# Estimates from a network trained on simulations for known or invented materials (not simulated directly)

[ML-r2SCAN] chromium in contact with zinc sulfide (001): interface energy = 1.7 J/m²
[ML-r2SCAN] Sn2CoH6 (I4/mmm, no. 139), (103) surface plane: work function = 4.2 eV
[ML-r2SCAN+rVV10] Cs2LiGaBi2 (P63/mmc, no. 194): predicted band gap = 0.3 eV
[an ML model of a dielectric-dependent hybrid+SOC] β-Al0.25In0.25Ga1.5O3/β-In0.25Ga1.75O3 on β-Al1.25Ga0.75O3(010) (remark: this method failed a lab check): electron barrier from the first layer into the second = -0.2 eV
[ML-r2SCAN] body-centered cubic Nb, dilute Ti impurity: heat of solution from its element = 0.2 eV
[ML-r2SCAN+rVV10 with HSE06 band edges] Fm-3m zirconium nitride (100) contact to Pmc21 ScAlN2(100) [wurtzite (11-20)] (remark: this method failed a lab check): electron barrier = 1.5 eV
[ML-HSE06 with spin-orbit coupling where it matters, over all directions] C12H18IN (P21, no. 4): mean electron mass = 5 m_e
[ML-r2SCAN and PBEsol+U] InCrMnS4 (Imma, no. 74): static permittivity = 13
[ML-r2SCAN] Ca2Rh2ZnSn3 (Cm, no. 8): plasma frequency = 4.2 eV
[ML-HSE06+SOC] interface of In0.25Ga0.75As0.75Sb0.25 with gallium antimonide, (001) orientation, at the in-plane lattice constant of InP (remark: this method failed a lab check): electron barrier from the first layer into the second = 0.7 eV
[ML-r2SCAN] CaCuN (P4/mmm), Ca and Cu on each other's sites, charge: 0: energy to exchange two nearby atoms = 3.7 eV
[ML-r2SCAN with HSE06's shift] amorphous Hf86Sc14 oxynitride with 34% N (remark: a learned potential made the glass; this method failed a lab check): predicted Tauc gap = 3.5 eV